Machine-learning estimates for known or invented materials (not calculations).

According to ML-r2SCAN meta-GGA, Rh₂FeVMn₅Ta (P4/mmm) has a predicted electronic band gap of 0.00 eV. According to ML-r²SCAN+U, In₃MgNa₄O₈ (C2/m) has a predicted electronic band gap of 0.00 eV. At the ML-r2SCAN meta-GGA level, HfZn₂O₄ (Pbcn) shows a K0 of 152 GPa. At the ML-r²SCAN with HSE06 band edges level, a missing H atom in C₅H₁₃NO₇ (P2₁) (defect formation energy minimized over growth conditions) (remark: further charges may be stable) shows an energy of defect formation with the Fermi level at the gap centre of 0.66 eV.